Estimates for ideal, clean interfaces

According to ML-estimated r2SCAN+rVV10, P63/mmc AuSn(10-10) on Pm-3m Ti3InN(100) has an ideal work of separation of 2.29 J/m^2. At the ML-estimated r2SCAN+rVV10 level, a film of Ir(001) on GaN(10−10) (wurtzite type) (remark: this method failed its lab check) shows an ideal work of separation of 3.02 J/m^2.